Estimates from a network trained on simulations for real and hypothetical materials (not simulated directly).

We ran ML-r2SCAN+rVV10 with HSE06 band edges on a film of cubic NaBr(110) on half-Heusler NbFeSb(110) and found that its hole barrier from NaBr into NbFeSb is -3.85 eV.

When a film of palmierite-type Sr3V2O8(01-12) on tetragonal CdZnTe2(100) [zincblende (110)] is calculated with ML-r2SCAN+rVV10 with HSE06 band edges, the hole barrier from Sr3V2O8 into CdZnTe2 is -3.01 eV.

We ran ML-r2SCAN+rVV10 with HSE06 band edges on a film of cotunnite-type BaH2(011) on orthorhombic perovskite KNbO3(010) and found that its hole barrier from BaH2 into KNbO3 is 1.68 eV.

We ran ML-r2SCAN+rVV10 with HSE06 band edges on a film of cubic InP(110) on rhombohedral BiFeO3(11-20) and found that its hole barrier from InP into BiFeO3 is 1.45 eV.

When a film of tetragonal Ba2OTe(001) on orthorhombic Si2N2O(110) is calculated with ML-r2SCAN+rVV10 with HSE06 band edges, the hole barrier from Ba2OTe into Si2N2O is 1.57 eV.

When a film of cubic GaAs(111)B on monoclinic AlNbO4(001) is calculated with ML-r2SCAN+rVV10 with HSE06 band edges, the hole barrier from GaAs into AlNbO4 is 4.23 eV.

When a film of cubic MgAl2O4(110) on rhombohedral Bi2Te3(0001) is calculated with ML-r2SCAN+rVV10 with HSE06 band edges, the hole barrier from MgAl2O4 into Bi2Te3 is -2.45 eV.

When a film of B1 KF(100) on cubic BeS(100) is calculated with ML-r2SCAN+rVV10 with HSE06 band edges, the hole barrier from KF into BeS is -4.29 eV.

We ran ML-r2SCAN+rVV10 with HSE06 band edges on Fm-3m Mg2Sn(111) on F-43m LiAlGe(100) and found that its hole barrier from Mg2Sn into LiAlGe is -0.06 eV.

We ran ML-r2SCAN+rVV10 with HSE06 band edges on a film of cubic LiCl(100) on tetragonal Sr4P2O(001) and found that its hole barrier from LiCl into Sr4P2O is -3.67 eV.

We ran ML-r2SCAN+rVV10 with HSE06 band edges on a film of rhombohedral InSe(0001) on tetragonal TlInTe2(100) and found that its hole barrier from InSe into TlInTe2 is -0.17 eV.

When a film of tetragonal Cu2ZnGeS4(001) on pyrochlore La2Sn2O7(100) is calculated with ML-r2SCAN+rVV10 with HSE06 band edges, the hole barrier from Cu2ZnGeS4 into La2Sn2O7 is 1.72 eV.

We ran ML-r2SCAN+rVV10 with HSE06 band edges on a film of cubic BeSe(110) on rhombohedral ZnSnF6(01-12) and found that its hole barrier from BeSe into ZnSnF6 is 4.90 eV.

When a film of tetragonal HgI2(001) on B1 MgO(100) is calculated with ML-r2SCAN+rVV10 with HSE06 band edges, the hole barrier from HgI2 into MgO is 0.16 eV.

When R-3m Bi2Se3(0001) on Ia-3 In2O3(100) is calculated with ML-r2SCAN+rVV10 with HSE06 band edges, the hole barrier from Bi2Se3 into In2O3 is 1.77 eV.

We ran ML-r2SCAN+rVV10 with HSE06 band edges on a film of tetragonal CuBSe2(101) on cubic ZnSe(110) and found that its hole barrier from CuBSe2 into ZnSe is 0.88 eV.

We ran ML-r2SCAN+rVV10 with HSE06 band edges on a film of trigonal SiO2(01-11) on hexagonal MoTe2(0001), lattice match 2 and found that its hole barrier from SiO2 into MoTe2 is -4.26 eV.

When Cmc21 Bi2GeO5(110) on Pa-3 ZnSe2(100) is calculated with ML-r2SCAN+rVV10 with HSE06 band edges, the hole barrier from Bi2GeO5 into ZnSe2 is -1.78 eV.

When Fm-3m BaF2(111) on R-3m CuInO2(01-12) is calculated with ML-r2SCAN+rVV10 with HSE06 band edges, the hole barrier from BaF2 into CuInO2 is -4.38 eV.

We ran ML-r2SCAN+rVV10 with HSE06 band edges on P-3m1 MgO2H2(0001) on Fm-3m Rb2PtCl6(111) and found that its hole barrier from MgO2H2 into Rb2PtCl6 is 1.28 eV.

We ran ML-r2SCAN+rVV10 with HSE06 band edges on a film of orthorhombic PdF4(110) on hexagonal ZnO(11-20) and found that its hole barrier from PdF4 into ZnO is -1.18 eV.

When a film of tetragonal Na2HgO2(001) on cubic AlP(100) is calculated with ML-r2SCAN+rVV10 with HSE06 band edges, the hole barrier from Na2HgO2 into AlP is -1.18 eV.

When a film of rhombohedral BaSiF6(11-20) on tetragonal Na2HgO2(001) is calculated with ML-r2SCAN+rVV10 with HSE06 band edges, the hole barrier from BaSiF6 into Na2HgO2 is -5.08 eV.

When a film of NaCl-type LuN(100) on rhombohedral MoS2(0001) is calculated with ML-r2SCAN+rVV10 with HSE06 band edges, the hole barrier from LuN into MoS2 is 0.77 eV.

When a film of mullite-type Bi2Al4O9(100) on rhombohedral TlSbTe2(10-11) is calculated with ML-r2SCAN+rVV10 with HSE06 band edges, the hole barrier from Bi2Al4O9 into TlSbTe2 is -2.33 eV.

We ran ML-r2SCAN+rVV10 with HSE06 band edges on a film of cubic Li2Te(111) on rhombohedral B6As(10-11) and found that its hole barrier from Li2Te into B6As is 0.22 eV.

We ran ML-r2SCAN+rVV10 with HSE06 band edges on a film of cubic ErAuSn(110) on cubic NaF(100) (remark: 4f levels left out) and found that its hole barrier from ErAuSn into NaF is 6.86 eV.

We ran ML-r2SCAN+rVV10 with HSE06 band edges on a film of cubic InP(110) on B1 NaI(110) and found that its hole barrier from InP into NaI is 1.34 eV.

We ran ML-r2SCAN+rVV10 with HSE06 band edges on a film of tetragonal CdZnTe2(100) [zincblende (110)] on β-Li3Sb(110) and found that its hole barrier from CdZnTe2 into Li3Sb is -0.88 eV.

When a film of cubic LaAlO3(110) on tetragonal GeO2(100), lattice match 2 is calculated with ML-r2SCAN+rVV10 with HSE06 band edges, the hole barrier from LaAlO3 into GeO2 is 0.30 eV.

When a film of cubic RbCl(100) on tetragonal Ba4As2O(001) is calculated with ML-r2SCAN+rVV10 with HSE06 band edges, the hole barrier from RbCl into Ba4As2O is -4.23 eV.

We ran ML-r2SCAN+rVV10 with HSE06 band edges on a film of rhombohedral KPrS2(10-14) on tetragonal CaMoO4(112) (remark: 4f levels left out) and found that its hole barrier from KPrS2 into CaMoO4 is 2.65 eV.